C12H14AgF6N6Sb [C2/c]; ML-r2SCAN+rVV10; shear modulus 7.3 GPa
Ta2MnC [P63/mmc], (20-21) surface; ML-DFT-r2SCAN; workfunction 4.15 eV
non-crystalline 30.7La2O3–26.8Y2O3–42.5SiO2 (mol%); ML-DFT-r2SCAN (remark: a learned potential made the glass); formation energy per atom (ΔE_f) -3.47 eV/atom
BeO (10−10) (wurtzite structure)/Pt (001) interface; ML-r2SCAN+rVV10 with HSE06 band edges; n-type barrier height 6.06 eV
K2O2 [P-62m], (10-11) surface, from the bulk band edges; ML-DFT-r2SCAN; ionization energy 2.19 eV
non-crystalline 53.8Al2O3–46.2GeO2 (mol%); ML-r2SCAN+rVV10 (remark: a learned potential made the glass); formation energy per atom (E_form) -2.71 eV/atom
P63/mcm Zr5Al3C (10-10)/Fm-3m CoSi2 (110); ML-r2SCAN+rVV10 (remark: this method failed a lab check); ideal work of separation (W_sep) 3.51 J/m2
La3Fe in contact with Al2O3; ML-DFT-r2SCAN (remark: a learned potential made the glass); rigid work of separation 2.86 J/m2
non-crystalline Si0.73Al0.27O1.288N0.385; an ML model of a learned potential; density 2.57 g cm⁻³
non-crystalline Ge35Ga27Te38; an ML model of a learned potential; density 5.09 g cm⁻³
YAu3O3 [C2], neutral Y vacancy, Y-rich; ML-r2SCAN+U; formation enthalpy 10.97 eV
TaSn2/AlSb (001) stack; ML-DFT-r2SCAN; interface energy 0.93 J/m2
NaSc(SeO3)2 [Pnma], O and Se on each other's sites, charge: 0; ML-DFT-r2SCAN; swap energy ΔE_swap for two nearby atoms 5.24 eV
Pm-3m PrMg (110)/Pm-3m PrB6 (111); ML-r2SCAN+rVV10 (remark: this method failed a lab check); ideal work of separation (W_sep) 2.07 J/m2
non-crystalline As20S5Se70Te5; ML-r2SCAN+D3 (remark: a learned potential made the glass); formation energy per atom (ΔE_f) 0.04 eV/atom
MnAs/ZnO (0001) stack; ML-DFT-r2SCAN; interface energy 1.88 J/m2
CoMnO4 (cobalt manganese oxide) [Pmc21], T = 300 K; ML-r2SCAN+U+rVV10; lattice contribution to thermal conductivity in the isotopically pure limit 116 W/(m·K)
P63/mmc MoSe2 (0001)/Fm-3m CaS (100) heterostructure; ML-r2SCAN+rVV10 with HSE06 band edges; valence band offset ΔE_v (positive if lower in CaS) 0.26 eV
HgNa2GeSe4 [I-42m], V(Se)[0], Se-rich regime; ML-DFT-r2SCAN; formation enthalpy 1.41 eV
La3BiN (lanthanum bismuth nitride) [P63/mmc], V(N)[0], N-rich regime; ML-DFT-r2SCAN; formation enthalpy 3.80 eV
Re2V2HfGe2C2 [R3m]; ML-DFT-r2SCAN; formation energy from the elements -0.35 eV/atom
single-layer Bi2Se3/Au (100); ML-r2SCAN+rVV10 with HSE06 band edges (remark: this method failed a lab check); n-type barrier height -0.71 eV
Sc2AlMoO6 (scandium aluminum molybdenum oxide) [R3]; ML-r2SCAN+U; bulk elastic modulus 203 GPa
C6H5F3KNO5Ru [P-1]; ML-DFT-HSE06; predicted band gap 3.91 eV